Values estimated by a neural network for known or invented materials

| Crystal | Theory | Remark | Result |
|---|---|---|---|
| a-Sb9Se91 | ML-HSE06 | a learned potential made the glass | predicted gap without tail states 1.9 eV |
| amorphous 56.4SiO2-37.2MgO-6.4La2O3 (mol%) | ML-r2SCAN | a learned potential made the glass | predicted gap with tail states 4.4 eV |
| a-As10Ga15S75 | ML-HSE06 | a learned potential made the glass | predicted gap without tail states 2.3 eV |
| amorphous La44Si34Ti22 oxide | ML-HSE06 | a learned potential made the glass | predicted gap with tail states 4.9 eV |